Every entry in this file is a machine-learned estimate of what the listed functional would return, not a calculated or measured result. Some random noise has been added.

With the ML-HSE06 functional, the neutral-state binding energy for one Cl atom in an interstitial position next to substitutional Cl on the C site in C (Fd-3m) works out to 4.0 eV.
Q: What is the ML-HSE06 binding energy (energy released when two neutral defects form a neutral pair) for a complex of a single Cr atom replacing W and Sc on the W sublattice at nearest-neighbour separation in WS2 (P63/mmc)? A: 0.48 eV.
The ML-HSE06 prediction for the association energy (energy released on pairing, with all species neutral) of a complex of the Sr-on-Si substitution and an interstitial Sc atom at nearest-neighbour separation in Si (Fd-3m) is about 2.9 eV.
ML-r2SCAN | the Sc(0001)-on-Ta-ended CuAl2-type Ta2B(001) interface carrying 5.0e14 C atoms per square centimetre (remark: not checked against measurements) | relaxed interfacial work of separation | 3.3 J/m2
The short answer is that the ML-HSE06 complex binding energy (sum of the two neutral formation energies minus that of the neutral pair) for the 1NN complex of one F atom in an interstitial position with the Te-on-As substitution in GaAs (F-43m) is 1.7 eV.
With ML-HSE06, the pair binding energy (neutral charge states, negative if unbound) for the defect formed when a vacancy left by a missing O atom captures one Mo atom in an interstitial position in rutile TiO2 is 0.2 eV.
Property: relaxed adhesion energy (work per area to split the interface, minimized over which surface keeps the impurity); system: the Ru(0001)/Ti-ended PbTiO3(100) (tetragonal perovskite structure) stack with 10.7 atoms/nm² of Mg between the layers (remark: not checked against measurements); ML-r2SCAN value: about 1.39 J/m2.
The ML-HSE06 result for the neutral binding energy (referenced to the two isolated neutral defects, positive if pairing is favoured) of one Y atom in place of a host Sr atom and Al occupying one Ti site on neighbouring sites in tetragonal SrTiO3 is 3.0 eV.
The value we adopt for the ML-r2SCAN+rVV10 separation energy per unit area (after relaxation, impurity kept on the side that minimizes the energy) of Rh(111) on Pt-ended PtCoO2(0001) (delafossite structure) with 8.3 atoms/nm² of P between them (remark: this method has passed no lab check, and failed one on pairs that react) is 4.4 J/m².
The predicted interfacial work of separation for Co(0001)/X1 oxyorthosilicate-type La2SiO5(100) with H at an areal density of 14.3 nm^-2 between film and substrate (remark: this method failed a lab check: a work of adhesion's change between two substrates), using ML-r2SCAN+rVV10, is 0.5 J/m².
Evaluating the best-site segregation energy for a substitutional N atom at the interface of Ti on Si(001) (remark: an idealized interface) with ML-r2SCAN gives -3.55 eV.
The ML-HSE06 number for the neutral complex binding energy of the W_i defect and the Cu_i defect in adjacent positions in the Cu2O lattice is about 1.31 eV.
Within the ML-r2SCAN+rVV10 approximation, the work of separation (relaxed, with the impurity staying on whichever surface gives the lower energy) for the Sn(100)/CuAl2-type Ni2B(101) boundary decorated with a sheet density of 1.0e15 F atoms per cm² (remark: this method has passed no lab check, and failed one on pairs that react) takes the value 1.5 J/m².
ML-r2SCAN | one Cr atom in an interstitial position at the plane of contact between In (body-centred tetragonal) and Ge(110) (remark: an idealized interface) | segregation energy (best interface site versus semiconductor bulk, negative values favour pile-up) | -2.30 eV
The ML-r2SCAN segregation energy per atom (most stable interface position minus a position inside the semiconductor) for Zn at a site normally held by Si sitting between the Al (fcc) film and the Si(110) surface (remark: an idealized interface) is about -1.8 eV.
In ML-HSE06, the binding energy (energy released when two neutral defects form a neutral pair) associated with a single W adatom in the first coordination shell of an added Au atom on top of the layer in monolayer MoS2 is 1.04 eV.
